According to ML-r2SCAN+U, Ni4P4Pb2O17 [Cc] has a bulk modulus B of 91 GPa. According to ML-r²SCAN, Sr2ZrTiP4 [P4mm] has a bulk modulus B of 68 GPa. According to ML-r2SCAN+U+rVV10, Sc4Fe2Mo3O18 [I41/amd] has a bulk modulus B of 150 GPa. At the ML-r²SCAN level, ZrCa2 [P63/mmc] shows a bulk modulus B of 29.2 GPa. At the ML-r²SCAN level, ThPb2Se2S2 [I-42d] shows a bulk modulus B of 53 GPa. According to ML-r2SCAN+rVV10, TiWO4 [Cmmm] has a bulk modulus B of 259 GPa. At the ML-r²SCAN level, Ba6SrLaNi [P4/mmm] shows a bulk modulus B of 11.4 GPa. At the ML-r²SCAN level, Sr8Y9Zn13Ag6Au2 [C2/m] shows a bulk modulus B of 45.9 GPa. At the ML-r2SCAN+rVV10 level, Pb2PoF6 [P31] shows a bulk modulus B of 60 GPa. According to ML-r2SCAN+rVV10, tin monoselenide (SnSe) [P-6m2] has a bulk modulus B of 41.2 GPa. According to ML-r²SCAN, La2NiRhB2C2 [P-4m2] has a bulk modulus B of 150 GPa. At the ML-r²SCAN level, Ca3MnGa6Co4 [I4mm] shows a bulk modulus B of 72 GPa.